monoclinic ScPd$_2$Al$_2$ [C2/m]
functional: ML-r²SCAN
shear modulus: 47.7 GPa

monoclinic Ba$_{15}$BiCu$_8$W$_8$O$_{48}$ [Pm]
functional: ML-r²SCAN+U
shear modulus: 56 GPa

rhombohedral Y$_{12}$InBRu$_6$W$_4$ [R$\bar{3}$]
functional: ML-r²SCAN
shear modulus: 38.6 GPa

tetragonal Pt$_8$Cu$_4$Pb [I4/mmm]
functional: ML-PBEsol
shear modulus: 62 GPa

trigonal MgCoRuO$_6$ [P$\bar{3}$1c]
functional: ML-r²SCAN+U
shear modulus: 75 GPa

monoclinic Y$_2$Pd$_3$Ge$_2$ [C2/m]
functional: ML-r²SCAN
shear modulus: 46.1 GPa

tetragonal Sr$_2$MgCo$_{12}$Sn$_3$Pd$_9$Au$_4$ [P$\bar{4}$m2]
functional: ML-r²SCAN
shear modulus: 40.8 GPa

trigonal MgSc$_6$Si$_2$S$_{14}$ [P3]
functional: ML-r²SCAN
shear modulus: 37.3 GPa

Cu6SbTe2 [I4mm]
functional: ML-r²SCAN
shear modulus: 25.3 GPa

Ti8GeSi7 [Pm]
functional: ML-r²SCAN
shear modulus: 102 GPa

monoclinic HfMn$_4$Ni$_2$O$_{11}$ [C2/c]
functional: ML-r²SCAN+U
shear modulus: 73 GPa

monoclinic Cr$_2$Co$_3$Ir$_3$ [Pm]
functional: ML-r²SCAN
shear modulus: 125 GPa

Mo3Co2AsC [Fd-3m]
functional: ML-r²SCAN
shear modulus: 123 GPa

triclinic Mg$_2$Be$_4$Ge$_3$C$_3$N$_{12}$ [P$\bar{1}$]
functional: ML-r²SCAN+rVV10
shear modulus: 69 GPa

cubic K$_2$AcIO$_6$ [Fm$\bar{3}$m]
functional: ML-r²SCAN
shear modulus: 52 GPa

hexagonal Zr$_5$RuTl$_4$ [P$\bar{6}$m2]
functional: ML-r²SCAN
shear modulus: 42.5 GPa